Estimates, from a fitted model

compound | ML-estimated bulk modulus [GPa]
Rb3HgBr4, 15
YbPd4Sb12, 80
orthorhombic PtBMo (Cmcm), 300
NdP5, 54
BaC6SH2O4, 25
NiCl2O6, 28
Dy4Tl3Bi3Te6S6, 39
Sr3ZrO5, 100
Rb3As2Cl9, 14
CF3, 6.6
Cr0.4V2.6Ga, 160
Mg0.07Mn2.93O4, 160
Cs3CdPd6Br17, 14
MgCl4Mn, 26
Ca4Ru2Pt3O11, 150
Mn3C2, 200
Cs6WS6, 16
Sr4GdTa3Cr2O19, 110
Li15Ge4, 29
EuMg0.52Tl1.48, 36
Cs3K2H8Pd3F19, 20
RbMg3As3O11, 74
SrAl2GeO3N2, 110
Na15Si4, 18